Estimates for ideal, clean interfaces

{"compound": "cubic Cr(100)/cubic MgAu(100)", "method": "ML-r2SCAN+rVV10", "ideal work of separation [J m⁻²]": 2.65}
{"compound": "cubic TbMg(110)/cubic AgI(110)", "method": "ML-r2SCAN+rVV10", "remark": "this method failed a lab check: work of separation", "ideal work of separation [J m⁻²]": 1.42}
{"compound": "cubic LiBr(100)/cubic MgAl2O4(100)", "method": "ML-r2SCAN+rVV10", "ideal work of separation [J m⁻²]": 1.16}
{"compound": "cubic LaB6(111)/cubic Cr(100)", "method": "ML-r2SCAN+rVV10", "ideal work of separation [J m⁻²]": 2.22}
{"compound": "Al(001) on W2B(101) (CuAl2 structure)", "method": "ML-r2SCAN+rVV10", "remark": "this method has passed no lab check, and failed one on pairs that react", "ideal work of separation [J m⁻²]": 4.23}
{"compound": "tetragonal TaAs(103)/cubic YZn(110)", "method": "ML-r2SCAN+rVV10", "ideal work of separation [J m⁻²]": 2.56}
{"compound": "cubic AlSb(110)/cubic BaSe(100)", "method": "ML-r2SCAN+rVV10", "ideal work of separation [J m⁻²]": 0.35}
{"compound": "cubic PbSe(111)/orthorhombic AgCuS(001)", "method": "ML-r2SCAN+rVV10", "ideal work of separation [J m⁻²]": 0.45}
{"compound": "P63/mmc C(0001) on I-42d SiO2(101)", "method": "ML-r2SCAN+rVV10", "remark": "this method failed a lab check: work of separation", "ideal work of separation [J m⁻²]": 0.2}
{"compound": "cubic FeNi3(111)/hexagonal Pt2B(10-10)", "method": "ML-r2SCAN+rVV10", "ideal work of separation [J m⁻²]": 3.99}
{"compound": "hexagonal Nb2AlC(0001)/orthorhombic CsPbBr3(010)", "method": "ML-r2SCAN+rVV10", "remark": "this method failed a lab check: work of separation", "ideal work of separation [J m⁻²]": 1.99}
{"compound": "cubic FeRh(110)/hexagonal Ti2AlN(0001)", "method": "ML-r2SCAN+rVV10", "ideal work of separation [J m⁻²]": 4.69}
{"compound": "Cd(0001) on Al-ended Nb2AlC(0001) (211 MAX structure)", "method": "ML-r2SCAN+rVV10", "remark": "this method has passed no lab check, and failed one on pairs that react", "ideal work of separation [J m⁻²]": 1.83}
{"compound": "cubic Cu(100)/tetragonal Hf2Ge(112)", "method": "ML-r2SCAN+rVV10", "ideal work of separation [J m⁻²]": 3.28}
{"compound": "cubic Fe(100)/orthorhombic GdAlO3(100)", "method": "ML-r2SCAN+rVV10", "remark": "this method failed a lab check: work of separation", "ideal work of separation [J m⁻²]": 1.74}
{"compound": "hexagonal GaS(0001)/orthorhombic Cu2ZnSiS4(010)", "method": "ML-r2SCAN+rVV10", "ideal work of separation [J m⁻²]": 0.31}
{"compound": "tetragonal Sr4As2O(001)/rhombohedral La4Ti3O12(10-14)", "method": "ML-r2SCAN+rVV10", "ideal work of separation [J m⁻²]": 1.05}
{"compound": "orthorhombic Ru2Si(010)/cubic LiGa(110)", "method": "ML-r2SCAN+rVV10", "ideal work of separation [J m⁻²]": 3.04}
{"compound": "orthorhombic LaScO3(100)/cubic Rb2S(110)", "method": "ML-r2SCAN+rVV10", "ideal work of separation [J m⁻²]": 0.9}
{"compound": "hexagonal Re(0001)/rhombohedral Sb2Te3(0001)", "method": "ML-r2SCAN+rVV10", "remark": "this method failed a lab check: work of separation", "ideal work of separation [J m⁻²]": 1.71}
{"compound": "tetragonal Cu2CdSnTe4(101)/rhombohedral RbTmO2(10-14)", "method": "ML-r2SCAN+rVV10", "ideal work of separation [J m⁻²]": 0.55}
{"compound": "Pnma BaCu2Se2(001) on R-3m RbHoO2(10-14)", "method": "ML-r2SCAN+rVV10", "ideal work of separation [J m⁻²]": 0.94}
{"compound": "Ca(111) on top of ThO2(110)", "method": "ML-r2SCAN+rVV10", "remark": "this method failed a lab check: a work of adhesion's change between two substrates", "ideal work of separation [J m⁻²]": 1.04}
{"compound": "hexagonal Mg(10-10)/tetragonal CuAl2(110)", "method": "ML-r2SCAN+rVV10", "ideal work of separation [J m⁻²]": 1.72}
{"compound": "cubic Pb(100)/rhombohedral AlF3(01-12)", "method": "ML-r2SCAN+rVV10", "remark": "this method failed a lab check: work of separation", "ideal work of separation [J m⁻²]": 0.25}
{"compound": "tetragonal MgSb2O6(101)/orthorhombic Ag2GeO3(010)", "method": "ML-r2SCAN+rVV10", "ideal work of separation [J m⁻²]": 1.56}
{"compound": "monoclinic Ti8Se3(001)/trigonal Ni2In3(01-11)", "method": "ML-r2SCAN+rVV10", "ideal work of separation [J m⁻²]": 2.25}
{"compound": "hexagonal Ti3SiC2(0001)/hexagonal Nb2AlC(0001)", "method": "ML-r2SCAN+rVV10", "ideal work of separation [J m⁻²]": 5.87}
{"compound": "cubic LaMg2(100)/cubic TmAu(100)", "method": "ML-r2SCAN+rVV10", "ideal work of separation [J m⁻²]": 2.38}
{"compound": "Au(001) on Si-ended W5Si3(110) (W5Si3 structure)", "method": "ML-r2SCAN+rVV10", "remark": "this method has passed no lab check, and failed one on pairs that react", "ideal work of separation [J m⁻²]": 2.35}
{"compound": "tetragonal BiOBr(001)/trigonal AgScSe2(10-12)", "method": "ML-r2SCAN+rVV10", "ideal work of separation [J m⁻²]": 0.35}
{"compound": "Fm-3m SrS(100) on Fd-3m ZnGa2O4(100)", "method": "ML-r2SCAN+rVV10", "ideal work of separation [J m⁻²]": 1.22}